Source of all values: a machine-learned model estimating the named method's output, not calculations or measurements. Some random noise has been added.

In this work, the neutral-pair binding energy for Ba substituting for W as a nearest neighbour of an extra F atom on the monolayer in monolayer WSe2 at the ML-estimated HSE06 level is about 1.9 eV.
Using ML-estimated HSE06, we find that the pair binding strength (energy by which the neutral pair lies below its separate neutral constituents) for an extra F atom between lattice sites directly beside Na substituting for In in zinc-blende InP is 0.8 eV.
The predicted neutral-pair binding energy for one Ti atom in place of a host Ga atom in the first coordination shell of the Pd-on-Ga substitution in wurtzite GaN, using ML-estimated HSE06, is 0.9 eV.
The predicted pair binding energy (energy of the isolated neutral defects minus that of the neutral pair) for As on the W sublattice and an extra Cr atom on the monolayer side by side in monolayer WSe2, using ML-estimated HSE06, is 4.04 eV.
For fluorite CeO2 containing substitutional Na on the Ce site and one Li atom in an interstitial position as nearest neighbours, the binding energy (energy released when two neutral defects form a neutral pair) at the ML-estimated HSE06 level of theory is 3.9 eV.
For the pairwise binding energy of the nearest-neighbour configuration of a vacant Ga site and a single B atom replacing Ga in Ga2O3 (C2/m) (remark: all defects neutral), ML-estimated HSE06 yields 0.4 eV.
Based on ML-estimated HSE06, the complex binding energy (sum of the two neutral formation energies minus that of the neutral pair) for the nearest-neighbour configuration of a single H interstitial and one N atom in place of a host O atom in HfO2 (Pca21) is estimated at about 4.38 eV.
Evaluating the defect-pair binding energy for Ba occupying one B site in the first coordination shell of the S_N substitutional defect in cubic BN (remark: all defects neutral) with ML-estimated HSE06 gives about 2.0 eV.
For reference, the ML-estimated HSE06 pairing energy (isolated neutral defects minus neutral pair, positive if bound) for the Na interstitial paired with an extra Au atom between lattice sites at nearest-neighbour distance in rutile GeO2 is 2.3 eV.
Using ML-estimated HSE06, we find that the neutral-pair binding energy (positive when the pair is more stable than its separate neutral parts) for In on the Ti sublattice next to Ge substituting for Ti in anatase TiO2 is 0.44 eV.
Modelling the first-neighbour pair formed by Cl substituting for S and substitutional Pt on the Zn site in ZnS (F-43m) with ML-estimated HSE06, one finds that the pair stabilization energy (energy saved by combining two neutral defects into a neutral complex) is about 1.5 eV.
Our ML-estimated HSE06 estimate of the pairwise binding energy for Fe at an interstitial site as a nearest neighbour of a single Ru atom replacing Zr in monoclinic ZrO2 (remark: all defects neutral) is about 5.1 eV.
[ML-estimated HSE06] The neutral-pair binding energy for the nearest-neighbour configuration of Cr occupying one Ga site and an extra Ta atom between lattice sites in wurtzite GaN is 2.3 eV.
The binding energy (separated minus paired, all defects neutral) for the first-neighbour pair formed by a single Ni adatom and Br occupying one S site in monolayer MoS2, according to ML-estimated HSE06, is 0.45 eV.
If ML-estimated HSE06 is used for a pair of adjacent defects in InGaAs2 comprising Au at a site normally held by Ga and one Sr atom in place of a host Ga atom, the resulting neutral-pair binding energy (positive when the pair is more stable than its separate neutral parts) is 0.2 eV.
Question: For substitutional Be on the Si site and the V_Si defect in adjacent positions in the Si3N4 lattice, what is the defect-pair binding energy (all species neutral, positive for attraction) in ML-estimated HSE06? Answer: 1.98 eV.
What does ML-estimated HSE06 give for the pair binding strength (energy by which the neutral pair lies below its separate neutral constituents) of zinc-blende GaAs containing the Re-on-Ga substitution and interstitial Li as nearest neighbours? 0.6 eV.
